Estimated by a model fitted to DFT

formula & space group & system & method & remark & result \\
\hline
bulk 2H-WSe2 & - & substitutional Al on the W site directly beside the Mg_W substitutional defect & ML-predicted HSE06 & - & E_B (neutral) 1.01 eV \\
BAs & F-43m & migration of interstitial yttrium, zinc-blende, charge +1 & estimated r2SCAN & - & hopping barrier for long-range diffusion 2.49 eV \\
β-Ga2O3 & - & Nb on Ga's site next to Sn on Ga's site & estimated HSE06 & - & binding energy evaluated at the host's own trapped hole's level -0.66 eV \\
monoclinic HfO2 & P21/c & nearest-neighbor pair of a Cu interstitial and W at a Hf site & estimated HSE06 & shallow levels aren't counted & thermodynamic charge transition level (-1/-2) from the valence band 5.02 eV \\
quartz-type GeO2 & - & V_O-Co_i complex & surrogate HSE06 & - & binding energy (positive if they attract) (v_O(+2) + Co_i(+1) → v_O–Co_i(+3)) -0.88 eV \\
bulk hexagonal BN & - & nearest-neighbor pair of substitutional Ga on the B sublattice and substitutional C on the N sublattice & surrogate HSE06 & - & stabilization energy of the pair in C_N(-1) + Ga_B(0) → C_N–Ga_B(-1) 0.2 eV \\
In2O3 & - & Mo atom at an interstitial site with charge +6, bixbyite & ML-predicted r2SCAN & - & migration enthalpy 1.9 eV \\
zinc-blende AlAs & - & Ca on Al's site next to a vacancy of Al & ML-predicted HSE06 & - & binding energy (positive if they attract) (Ca_Al(-1) + v_Al(0) → Ca_Al–v_Al(-1)) 0.55 eV \\
zinc-blende GaAs & - & N occupying one As site paired with Ag on the Ga sublattice at nearest-neighbour distance & ML-predicted HSE06 & - & complex binding energy for total charge -2 0.52 eV \\
HfZrO4 & Pc & S on O's site next to interstitial H, an ordered alloy & estimated HSE06 & shallow levels aren't counted & (+3/+1) level measured from the valence band maximum 1.93 eV \\
wurtzite ZnO & - & nearest-neighbor pair of a vacancy on the oxygen site and strontium in place of one zinc atom & surrogate HSE06 & - & binding energy of the +2 complex 0.48 eV \\
TaN & - & Cr_N + V_N complex, WC-type & ML-estimated r2SCAN & - & rate-limiting migration barrier 4.83 eV \\